Estimates, from a fitted model

# ML-estimated average atomic volume [Å³]; ML-estimated thermal conductivity [W/(m K)]
Mn3H8C6V2O10 | 11.1 2.51
Mn0.26Zn0.74TiO3 | 10.8 2.87
K2As4Pd3O12F4 | 15.0 2.58
La2Sr4Fe2O11 | 14.0 2.02
BaFe3AgF12 | 13.7 1.54
BaIn2Se3.85S0.15 | 31 0.82
Lu6Mo0.4Ru0.6O12 | 12.9 2.66
NdP4HO12 | 12.6 2.05
SrZrOs3I2O14 | 15.7 2.26
Au2Cs3I9 | 43 0.418
AsH10O4Se2Br3 | 14.7 0.87
YGe3 | 19.8 19.8
Cd4P3 | 23 2.28
Sc5SbH10N2O | 10.4 3.06
FeTeI7 | 40 0.60
cubic Sm3Sb4Cu3 (I-43d) | 22 2.17
Cr2H4I2P2S9F2 | 21 1.18
DyHSeO5 | 12.1 1.79
NaCdH4SeO6F | 11.2 1.06
Tb2CuSi4O12 | 12.7 3.55
Cs6Zr3TlBrI18 | 44 0.310
SrZnB5O10 | 9.5 3.92
La3NI3 | 32 1.90
NaFePClO4 | 14.1 3.80